Estimated by a model fitted to DFT

When cubic BeSe(111)A/trigonal Ge2As2Te5(0001) is calculated with ML-predicted r2SCAN+rVV10, the work of separation per unit area is 0.3 J/m2. When the LiF(110)–Al(111) interface is calculated with ML-predicted r2SCAN+rVV10 (remark: this method failed a lab check: a work of adhesion's change between two substrates), the interface separation energy is 0.5 J/m2. When Fd-3m NdPt2(100) on Fm-3m Co2FeAl(100) is calculated with ML-predicted r2SCAN+rVV10, the work of separation per unit area is 3.8 J/m2. When the WSi2(110)–Ru(0001) interface is calculated with ML-predicted r2SCAN+rVV10 (remark: this method has passed no lab check, and failed one on pairs that react), the interface separation energy is 5 J/m2. When cubic HfRu(110)/trigonal MgAl2C2(0001) is calculated with ML-predicted r2SCAN+rVV10 (remark: this method failed a lab check: work of separation), the work of separation per unit area is 2.5 J/m2. We ran ML-predicted r2SCAN+rVV10 on trigonal GeO2(01-11)/antifluorite K2Te(110) and found that its work of separation per unit area is 1.2 J/m2. When the SrF2(110)–Os(0001) interface is calculated with ML-predicted r2SCAN+rVV10 (remark: this method failed a lab check: a work of adhesion's change between two substrates), the interface separation energy is 0.5 J/m2. We ran ML-predicted r2SCAN+rVV10 on cubic FeNi3(111)/C15 MgCu2(111) and found that its work of separation per unit area is 3.8 J/m2. When the TaN-terminated Ta2N(−12−11)–Pd(111) interface is calculated with ML-predicted r2SCAN+rVV10 (remark: this method has passed no lab check, and failed one on pairs that react), the interface separation energy is 4.6 J/m2. When cubic Nb3Sn(110)/orthorhombic ZrPtGe(100) is calculated with ML-predicted r2SCAN+rVV10, the work of separation per unit area is 4.2 J/m2. When cubic Laves phase YPt2(110)/cubic ZrB12(100) is calculated with ML-predicted r2SCAN+rVV10, the work of separation per unit area is 3.2 J/m2. We ran ML-predicted r2SCAN+rVV10 on rutile IrO2(110)/cubic HfRu(100) and found that its work of separation per unit area is 6.3 J/m2. We ran ML-predicted r2SCAN+rVV10 on P63/mmc Ti2AlN(0001) on P63/mmc Tc(0001) and found that its work of separation per unit area is 5.3 J/m2. We ran ML-predicted r2SCAN+rVV10 on I-43d Y2C3(100) on Fm-3m ThP(100) and found that its work of separation per unit area is 1.4 J/m2. When hexagonal WC(10-11)/tetragonal PrSF(001) is calculated with ML-predicted r2SCAN+rVV10 (remark: this method failed a lab check: work of separation), the work of separation per unit area is 2 J/m2. We ran ML-predicted r2SCAN+rVV10 on I4/mcm Cr5B3(112) on I41/a CaWO4(101) (remark: this method failed a lab check: work of separation) and found that its work of separation per unit area is 1.5 J/m2. When half-Heusler ZrCoBi(100)/cubic CaSe(100) is calculated with ML-predicted r2SCAN+rVV10, the work of separation per unit area is 1.5 J/m2. When tetragonal FePd(101)/orthorhombic CaAg(010) is calculated with ML-predicted r2SCAN+rVV10, the work of separation per unit area is 2.4 J/m2. We ran ML-predicted r2SCAN+rVV10 on β-WP2(010)/rhombohedral Ni3C(01-12) and found that its work of separation per unit area is 3.2 J/m2. We ran ML-predicted r2SCAN+rVV10 on antiperovskite Ti3InN(111)/rhombohedral MgTiO3(0001) (remark: this method failed a lab check: work of separation) and found that its work of separation per unit area is 2 J/m2. When face-centered cubic Ag(100)/cubic HoTl(111) is calculated with ML-predicted r2SCAN+rVV10, the work of separation per unit area is 1.9 J/m2. When trigonal NiTe2(0001)/monoclinic CuAl(001) is calculated with ML-predicted r2SCAN+rVV10, the work of separation per unit area is 1.4 J/m2. We ran ML-predicted r2SCAN+rVV10 on I41md NbP(001) on Pm-3m YPd3(100) and found that its work of separation per unit area is 4.1 J/m2. When the O-terminated PtCoO2(01−11)–W(110) interface is calculated with ML-predicted r2SCAN+rVV10 (remark: this method has passed no lab check, and failed one on pairs that react), the interface separation energy is 3.7 J/m2. When the Sc-terminated ScB2(0001)–NiAl(110) interface is calculated with ML-predicted r2SCAN+rVV10 (remark: this method has passed no lab check, and failed one on pairs that react), the interface separation energy is 3.3 J/m2. When L12 CuAu3(100)/tetragonal BaNb7O9(001) is calculated with ML-predicted r2SCAN+rVV10, the work of separation per unit area is 1.2 J/m2. When the Pd2Si(11−21)–Ti(0001) interface is calculated with ML-predicted r2SCAN+rVV10 (remark: this method has passed no lab check, and failed one on pairs that react), the interface separation energy is 4.2 J/m2. When tetragonal Ta2Ni(211)/tetragonal Ni3P(100) is calculated with ML-predicted r2SCAN+rVV10, the work of separation per unit area is 4.9 J/m2. When rhombohedral Ba2PCl(0001)/cubic Si(111) is calculated with ML-predicted r2SCAN+rVV10, the work of separation per unit area is 1 J/m2. We ran ML-predicted r2SCAN+rVV10 on tetragonal AgIn5Se8(001)/trigonal MgBe2N2(10-11) and found that its work of separation per unit area is 0.5 J/m2. When Im-3m W(100) on I4/mcm CsN3(112) is calculated with ML-predicted r2SCAN+rVV10 (remark: this method failed a lab check: work of separation), the work of separation per unit area is 1.4 J/m2. When P63/mmc Ti3SiC2(0001) on F-43m GaAs(111)B is calculated with ML-predicted r2SCAN+rVV10 (remark: this method failed a lab check: work of separation), the work of separation per unit area is 3.7 J/m2.